Estimated by a model fitted to DFT

Compound, Space group, System, Functional, Remark, Result
bixbyite Sc2O3, -, vacant O site adjacent to the Fe_Sc substitutional defect, ML-predicted HSE06, -, binding energy of the -3 complex 0.91 eV
4H-SiC, -, nearest-neighbour configuration of Ti substituting for C and C at an interstitial site, ML-predicted HSE06, -, binding energy for Ti_C(0) + C_i(-1) → Ti_C–C_i(-1) 1.32 eV
bulk hexagonal BN, -, substitutional S on the N sublattice paired with a Sr atom occupying a B site, surrogate HSE06, -, binding energy evaluated at the valence band's top 0.75 eV
silicon, -, Li_i-Si_i pair, ML-HSE06, -, neutral binding energy 1.2 eV
zinc-blende ZnS, -, diffusing Ta interstitials in the +1 charge state, ML-predicted HSE06, -, migration barrier 1.17 eV
W, -, "S on W moving with a neighbouring V_W, bcc", surrogate r2SCAN, -, diffusion barrier 1.9 eV
tetragonal SrTiO3, -, complex of a Se_O substitution and a Zn_Sr substitution, surrogate HSE06, -, binding energy of the pair in charge state +2 0.86 eV
α-Al2O3, R-3c, complex of chlorine replacing an oxygen atom and phosphorus on the oxygen site, ML-estimated HSE06, shallow levels aren't counted, transition level above valence band (+6/+5) 0.35 eV